Estimated by a model fitted to DFT

ML-estimated hybrid DFT (HSE06) gives Sn on Ti's site next to interstitial K in rutile TiO2 [P42/mnm] an E_bind (neutral defects, positive means attraction) of -0.04 eV.
ML-predicted hybrid DFT (HSE06) predicts that Si-site Sc paired with a Cl interstitial defect (Sc_Si–Cl_i) in 4H-SiC has an E_bind ((Sc_Si–Cl_i)⁺¹ formed from Sc_Si⁰ + Cl_i⁺¹, positive means attraction) of 0.97 eV.
surrogate hybrid DFT (HSE06) gives Mn on La's site next to interstitial H in hexagonal La2O3 [P-3m1] an E_bind ((Mn_La–H_i)⁰ formed from Mn_La⁻¹ + H_i⁺¹, positive means attraction) of 0.66 eV.
surrogate hybrid DFT (HSE06) predicts that Sr-site Sb paired with O-site Te (SbSr–TeO) in tetragonal TiSrO3 [I4/mcm] has an E_bind ((Sb_Sr–Te_O)⁺⁷ formed from Sb_Sr⁺³ + Te_O⁺⁴, positive means attraction) of -0.01 eV.
estimated hybrid DFT (HSE06) predicts that interstitial Cl next to interstitial Li in diamond cubic Si [Fd-3m] has an E_bind ((Cl_i–Li_i)⁺¹ formed from Cl_i⁰ + Li_i⁺¹, positive means attraction) of 0.36 eV.
ML-estimated hybrid DFT (HSE06) gives a C interstitial defect paired with a Co interstitial defect (C_i–Co_i) in Ge an E_bind (Fermi energy at mid-gap, positive means attraction) of 0.79 eV.
ML-estimated hybrid DFT (HSE06) predicts that Si-site Hf paired with a N monovacancy (HfSi–VN) in beta-Si3N4 has an E_bind ((Hf_Si–V_N)⁻³ formed from Hf_Si⁻¹ + V_N⁻², positive means attraction) of 2.28 eV.
estimated hybrid DFT (HSE06) predicts that Hf-site Al paired with a Mn interstitial defect (Al_Hf–Mn_i) in baddeleyite-type HfO2 has an E_bind ((Al_Hf–Mn_i)⁻¹ formed from Al_Hf⁻¹ + Mn_i⁰, positive means attraction) of 0.75 eV.